These calculated values have been blurred a little, so none is exact

## Hf0.5Zr0.5O2 in hafnia's polar orthorhombic form, with Hf and Zr in alternate (001) planes, La in place of one Hf atom paired with substitutional La on the Zr sublattice
approximate HSE06 results
remark: the host may rearrange around La_Hf–La_Zr(+1)
transition level for +1/0 relative to the VBM: 0.36 eV